These calculated values have been blurred a little, so none is exact.

For reference, the approximate r2SCAN+rVV10 (Ansatz, mesh ang: 32) average segregation energy per defect for the N-doped Co Σ11(113) grain boundary (interstitial site 1, 2-fold cell) is -0.46 eV.
Entry for the O-doped Cu Σ3(111) grain boundary (interstitial site 3, 3-fold supercell): approximate DFT-r2SCAN average segregation energy per defect = -0.1 eV.
The approximate DFT-r2SCAN average segregation energy per defect for the Rh Σ27(115) GB with H and F interstitials at sites 1 and 2 respectively and another F substituting for Rh at the expanded site is about -1.82 eV.
With the approximate r2SCAN (Ansatz, on a learned potential's structure, mesh ang: 32) functional, the average segregation energy per defect for Rh Σ11(113) with Si_i at GB site 1 works out to -0.63 eV.
In approximate r2SCAN (VASP, on a learned potential's structure, cutoff ev: 450, mesh ang: 32, semicore: True), the average segregation energy per defect associated with the C-decorated Ru (11-22) grain boundary (interstitial sites 2 and 3 occupied) is about -1.24 eV.
With approximate r2SCAN (Ansatz, on a learned potential's structure, grain ang: 16, mesh ang: 50, relaxed ang: 10), the average segregation energy per defect for a vacancy-containing Ru (10-12) grain boundary (large-volume Ru site vacant) is about 0.0 eV.
Turning to a (10-14) grain boundary in Ru with C in hole 1, the approximate r2SCAN (VASP, on a learned potential's structure, cutoff ev: 450, mesh ang: 32, semicore: True) average segregation energy per defect amounts to about -1.68 eV.
The average segregation energy per defect that approximate DFT-r2SCAN assigns to the F-doped Rh Σ9(221) grain boundary (F replacing Rh at the open site) is about -2.07 eV.
According to approximate r2SCAN (Ansatz, on a learned potential's structure, mesh ang: 32), the average segregation energy per defect for the (110) twist grain boundary (Σ = 3) of Mo with N inserted interstitially in cavity 2 equals about -1.29 eV.
With approximate DFT-r2SCAN, the average segregation energy per defect for a Σ5(310) grain boundary in Cu with C in hole 1 and O for its roomy atom is about -0.48 eV.
The average segregation energy per defect that approximate HSE06 (Ansatz, on a learned potential's structure, coarse mesh) assigns to the second structural variant of the Σ5(310) copper grain boundary with carbon occupying interstice 2 is about -0.27 eV.
Turning to the C-doped Cu Σ3(112) grain boundary (interstitial sites 1 and 2 both occupied), the approximate DFT-r2SCAN average segregation energy per defect amounts to about 0.0 eV.
What does approximate r2SCAN (VASP, on a learned potential's structure, grain ang: 15, mesh ang: 32, relaxed ang: 10) give for the average segregation energy per defect of the Σ19(331) GB of Rh decorated with O in interstice 1? -1.4 eV.
In this work, the average segregation energy per defect for the (110) twist grain boundary (Σ = 3) of Cu with S inserted interstitially in cavity 1 at the approximate DFT-r2SCAN level is about -1.15 eV.
Going by approximate DFT-r2SCAN, the average segregation energy per defect for the Ru (11-24) grain boundary (structure 2) with vacancies at both the loose and tight sites should be about -1.65 eV.
The approximate DFT-r2SCAN result for the average segregation energy per defect of the Cu Σ5(310) grain boundary with S at interstitial site 2 is -0.9 eV.
The value we adopt for the approximate DFT-r2SCAN average segregation energy per defect of the Mo Σ5(310) GB with S_i (site 1) + C_Mo (tight site) is -1.9 eV.
